compound, symmetry, system, theory, work function [eV]
Zr2NiAl2, C2/c, (2 0 1) slab, ML-r2SCAN, 3.9